Calculated results with some random noise added

According to approximate HSE06, the first-neighbour pair formed by H at an interstitial site and the W monovacancy in 2H-WS2 has a binding energy of the -2 complex of 2.34 eV.
According to approximate HSE06, Al substituting for Zr next to Ti substituting for Hf in HfZrO4 (Pc) (an ordered alloy) has a pair binding energy for a Fermi level at the conduction band's bottom of -0.22 eV.
At the approximate HSE06 level, Li on Ga's site next to Si on Ga's site in β-Ga2O3 shows a 0/-1 ionization level above the VBM of 1.3 eV.
According to approximate HSE06, the nearest-neighbour configuration of Sn occupying one Si site and Sb at a site normally held by Si in silicon has a binding energy (positive if they attract) (Sb_Si(+1) + Sn_Si(0) → Sb_Si–Sn_Si(+1)) of -0.1 eV.
According to approximate HSE06, the Li_Al-Si_Al complex in wurtzite AlN has a complex binding energy, Li_Al(0) + Si_Al(+1) → Li_Al–Si_Al(+1) of 0.54 eV.
At the approximate HSE06 level, the Y_Ge-V_O pair in α-quartz GeO2 (remark: Y_Ge can rearrange into a lower defect) shows a complex binding energy, Y_Ge(-1) + v_O(+2) → Y_Ge–v_O(+1) of 2.84 eV.
At the approximate HSE06 level, the Li_Ga-Si_Ga pair in wurtzite GaN shows an energy released by the reaction Li_Ga(0) + Si_Ga(+1) → Li_Ga–Si_Ga(+1) of 0.19 eV.
At the approximate HSE06 level, the nearest-neighbour configuration of the O interstitial and one O atom in an interstitial position in monoclinic ZrO2 (remark: O_i–O_i(0) is lower with its parts further apart) shows a depth of the +1/0 level below the CBM of 3.91 eV.
At the approximate HSE06 level, a hydrogen atom at an interstitial site beside carbon on the silicon site in beta-Si3N4 (P63/m) shows a +1/-1 level, VBM-referenced of 2.83 eV.
At the approximate HSE06 level, substitutional Si on the Hf site and Ti occupying one Hf site on neighbouring sites in polar orthorhombic HfO2 (remark: Si_Hf–Ti_Hf(-4) may not be converged) shows a transition level above valence band (-3/-4) of 5.72 eV.
At the approximate HSE06 level, Be on Si's site next to P on C's site in 4H-SiC shows a neutral-state association energy of 4.38 eV.
According to approximate HSE06, a nearest-neighbor pair of substitutional Mg on the Ga sublattice and B at a Ga site in zinc-blende GaAs (F-43m) has a charge-neutral pair binding energy of 0.55 eV.
At the approximate HSE06 level, the F-on-O substitution next to Mg on the In sublattice in bixbyite In2O3 shows a binding energy (Fermi level at mid-gap) of 0.15 eV.
According to approximate r2SCAN, interstitial Mn atoms in charge state +3 in TiO2 (anatase, unpaired electrons: 4) has a diffusion barrier (in all three dimensions) of 0.83 eV.
At the approximate HSE06 level, a complex of Ca at a site normally held by Al and one Zr atom in place of a host Al atom at nearest-neighbour separation in α-Al2O3 shows a E_B (neutral) of 5.61 eV.
According to approximate HSE06, a C_As substitution paired with a vacancy on the Al site in cubic AlAs (remark: C_As–v_Al(0) can rearrange into a lower defect; C_As–v_Al can rearrange into a lower defect) has a transition level below conduction band (0/-1) of 1.82 eV.
At the approximate HSE06 level, a vacant O site paired with the B_Si substitutional defect at nearest-neighbour distance in HfSiO4 (I41/amd) (remark: B_Si–v_O(-5) has rearranged away from the named sites; some electrons of B_Si–v_O(-5) may be the host's own; B_Si–v_O(-5) may not be converged; some electrons of v_O(-3) may be the host's own) shows a charge-conserving binding energy for B_Si(-1) + v_O(-3) + e⁻ → B_Si–v_O(-5) of -1.18 eV.
At the approximate HSE06 level, an extra H atom between lattice sites paired with an interstitial H atom at nearest-neighbour distance in GaSb-I (remark: the host may rearrange around H_i(-1)) shows a binding energy at E_F = the conduction band's bottom of 1.28 eV.
At the approximate HSE06 level, the nearest-neighbour configuration of C occupying one Si site and Sn at a site normally held by Ge in zinc-blende SiGe (an ordered alloy) (remark: C_Si–Sn_Ge(0) can rearrange into a lower defect; C_Si(0) can rearrange into a lower defect; Sn_Ge(0) can rearrange into a lower defect) shows a binding energy (positive if they attract) (C_Si(0) + Sn_Ge(0) → C_Si–Sn_Ge(0)) of 0.43 eV.
According to approximate HSE06, F occupying one O site with one N atom in place of a host O atom as its nearest neighbour in sinoite (Si2N2O) has an energy lowering upon pairing, F_O(+1) + N_O(-1) → F_O–N_O(0) of 0.98 eV.
At the approximate HSE06 level, a single Sn atom replacing Si with the N_O substitutional defect as its nearest neighbour in alpha-quartz SiO2 shows a binding energy, neutral complex from neutral partners of 0.24 eV.
At the approximate HSE06 level, Si on B's site next to interstitial H in BN (F-43m) shows an association energy for Si_B(+1) + H_i(+1) → Si_B–H_i(+2) of -0.49 eV.
According to approximate HSE06, a vacancy left by a missing Zn atom immediately neighbouring Ag occupying one Zn site in B4 ZnO has a complex binding energy with E_F at mid-gap of 0.41 eV.
At the approximate HSE06 level, Zn in place of one In atom beside P replacing an In atom in ZB InP shows a binding energy (positive if they attract) (P_In(+2) + Zn_In(-1) → P_In–Zn_In(+1)) of 0.44 eV.